formula	symmetry	method	predicted band gap [eV]
KHSi₂O₅	Pnma	ML-HSE06	6.8
Ag₄Eu₈Si₃O₁₆	P3̄m1	ML-HSE06	0.3
Mg₈Hg₃SnS₁₂	Cm	ML-HSEsol	1.4
YGaO₃	P6₃cm	ML-G0W0 with spin-orbit coupling	5.3
Ga₃Al₅O₁₂	Pm	ML-HSE06	5.4
C18H12O14Bi2	P-1	ML-HSE06	3.9
Rb₂ZrBr₆	Fm3̄m	ML-HSE06	3.8
Cu₂Fe₃V(AsO₄)₆	P1	ML-HSE06	3.1
RbBa2Ta3O10	P4/mmm	ML-HSE06	3.4
Mn(TeO₃)₂	P2₁/c	ML-HSE06	3.2
Te₂S₆	P2₁/c	ML-HSE06	2.1
Ag₃SbS₄	P1̄	ML-HSE06	1.3
La₂ReNbN₅	Cmc2₁	ML-HSE06	0.0
Te4Pd7S30	Pma2	ML-HSE06	1.6
Ba₂PdH₄	Pnma	ML-GW (G₀W₀@r2SCAN)	2.5
KTl₃F₆	P2₁/c	ML-HSE06	4.0
SrNb₃Se₆	P6̄	ML-HSE06	0.0
Fr5PaO5	C2/m	ML-HSE06	2.1
Hf₉V₅Au₃Se₈S₁₈	P1̄	ML-HSE06	0.9
Y4Ge2C	I4/mmm	ML-HSE06	0.0
Ca₇Y₁₆BeSn₈O₄₈	P1	ML-HSE06	5.4
Li₂Nb₃Co₄CuGe₅	R3m	ML-HSE06	1.1
Na26YNb7O32	P-1	ML-HSE06	4.9
Th₃Ni₃Bi₄	I4̄3d	ML-DD-r2SCANH with spin-orbit coupling	0.6